Estimated by a model fitted to DFT

formula  theory  remark  ideal work of separation [J/m^2]
Pm-3m LaSn3(100) on Pmc21 InGaN2(010) [wurtzite (10-10)]  ML-estimated r²SCAN+rVV10  this method failed a lab check: work of separation  1.92
GdScO₃(110) (Pnma)/Ga₂O₃(011̄2) (R3̄c) stack  ML-estimated r²SCAN+rVV10  -  2.2
YPd₃(110) (Pm3̄m)/TbHg(100) (Pm3̄m) stack  ML-estimated r²SCAN+rVV10  -  3.52
W₂C(111) (Pbcn)/LiPb(101̄1) (R3̄m) stack  ML-estimated r²SCAN+rVV10  -  2.41
Cu(111)/molybdenum disilicide-structured MoSi₂(101) interface  ML-estimated r²SCAN+rVV10  this method has passed no lab check, and failed one on pairs that react  3.49
CuMnAs(001) (P4/nmm)/Ti₅Si₃(101̄0) (P6₃/mcm) stack  ML-estimated r²SCAN+rVV10  -  3.73
ScNi₂(111) (Fd3̄m)/Hf₃Al₃C₅(0001) (P6₃/mmc) stack  ML-estimated r²SCAN+rVV10  -  3.72
Cu₂ZnSnSe₄(100) (I4̄)/MgGeAs₂(100) (I4̄2d) stack  ML-estimated r²SCAN+rVV10  -  1.44
Ru(0001)/B-ended aluminium diboride-structured AlB₂(0001) interface  ML-estimated r²SCAN+rVV10  this method has passed no lab check, and failed one on pairs that react  4.25
Sr(001)/cubic perovskite-structured SrMoO₃(110) interface  ML-estimated r²SCAN+rVV10  this method has passed no lab check, and failed one on pairs that react  1.39
LaMg(100) (Pm3̄m)/MoS₂(0001) (R3m) stack  ML-estimated r²SCAN+rVV10  this method failed a lab check: work of separation  1.42
YSb(100) (Fm3̄m)/BaAg₂(011) (Imma) stack  ML-estimated r²SCAN+rVV10  -  0.88
P63/mmc Tc(0001) on Pnma P2O5(100)  ML-estimated r²SCAN+rVV10  this method failed a lab check: work of separation  0.45
Ti₂C(100) (Fd3̄m)/Tl(0001) (P6₃/mmc) stack  ML-estimated r²SCAN+rVV10  -  1.59
Fm-3m Al(111) on Fm-3m Be2C(111)  ML-estimated r²SCAN+rVV10  this method failed a lab check: work of separation  0.86
HfS₃(001) (P2₁/m)/BeTe(110) (F4̄3m) stack  ML-estimated r²SCAN+rVV10  -  0.21
Hf₅Te₄(110) (I4/m)/ErMg(100) (Pm3̄m) stack  ML-estimated r²SCAN+rVV10  -  1.72
P63/mmc VP(10-10) on P4/nmm NdOCl(001)  ML-estimated r²SCAN+rVV10  this method failed a lab check: work of separation  0.29
Ca(001)/wurtzite-structured AlN(112̄0) interface  ML-estimated r²SCAN+rVV10  this method failed its lab check  1.67
Fm-3m Th(110) on R-3m KLaO2(10-14)  ML-estimated r²SCAN+rVV10  this method failed a lab check: work of separation  1.13
P4/mmm TaRu(101) on P6/mmm VB2(10-12)  ML-estimated r²SCAN+rVV10  -  4.48
Ca(001) on Ti-ended Ti2SnC(0001) (211 MAX structure)  ML-estimated r²SCAN+rVV10  this method has passed no lab check, and failed one on pairs that react  1.98
Th(100) (Fm3̄m)/Pd₃Sn(100) (Pm3̄m) stack  ML-estimated r²SCAN+rVV10  -  3.89
NbN(100) (Fm3̄m)/SrAgP(101̄4) (P6₃/mmc) stack  ML-estimated r²SCAN+rVV10  this method failed a lab check: work of separation  0.98